Rough figures, taken from calculations and perturbed at random.

[approximate r2SCAN (Ansatz, on a learned potential's structure, coarse mesh)] The grain boundary segregation energy per defect for the Si-decorated Rh Σ5(210) grain boundary (one Si atom in each of interstitial voids 1 and 2) is -0.7 eV.
The change in the band offsets of Si0.5Ge0.5 relative to Si obtained with approximate r2SCAN for a substitutional C impurity (Ge or Si site) at the Si0.5Ge0.5-on-Si(110) interface (1.19 × 10¹⁴ atoms per square centimeter) (remark: the alloy is an ordered stand-in) is 0.00 eV.
Using approximate r2SCAN, we find that the unrelaxed work of separation for ZrO2 with a CrFe overlayer (remark: a learned potential made the glass) is about 3.21 J/m².
Modelling CdCl2 on MoSe2 with approximate r2SCAN+rVV10 with HSE06 band edges, one finds that the Ec(top layer) - Ec(bottom layer) is about 0.37 eV.
Approximate r2SCAN | Cu in the Rh matrix (T = 400 K) | free energy of solute segregation to grain boundaries | about -0.06 eV
The short answer is that the approximate PBE0 transition level ε(+2/0) measured from the VBM for S_O in cubic indium oxide is 2.0 eV.
As for Nb-vacancy-assisted migration of Nb-site Cu in niobium, the solute–vacancy pair binding energy (negative = repulsive) with approximate r2SCAN comes out at 0.4 eV.
For the energy barrier for three-dimensional migration for Cu migration by the interstitial mechanism in GaAs (F-43m, zinc-blende, charge +1), the approximate HSE06 value is 0.4 eV.
For reference, the approximate HSE06 pair binding energy (neutral pair from neutral constituents, > 0 is attractive) for As on Si's site next to F on C's site in 4H-SiC (P63mc) is 2.5 eV.
The approximate r2SCAN+rVV10 with HSE06 band edges data give the Ec(film) - Ec(substrate) for the InBr(010)/YOF(0001) heterointerface as -2.05 eV.
Question: For Al on Ti's site next to a vacancy of O in rutile TiO2 (P42/mnm) (remark: sensitive to the host's soft mode), what is the transition level ε(+2/+1) measured down from the CBM in approximate HSE06? Answer: about 2.9 eV.
Question: For the (Cl_O + H_i) complex in monoclinic zirconia (P21/c, monoclinic), what is the transition level ε(+2/0) measured from the VBM in approximate r2SCAN? Answer: about 3.39 eV.
If approximate PBE0 is used for the (Nb_Hf + Va_O) complex in m-hafnium oxide, the resulting transition level ε(+3/+2) measured from the VBM is 3.0 eV.
For the (Mg_Ga + F_i) complex in gallium nitride (remark: Mg_Ga–F_i can rearrange into a lower defect; F_i can rearrange into a lower defect), approximate HSE06 gives the pair binding energy (neutral pair from neutral constituents, > 0 is attractive) as 2.10 eV.
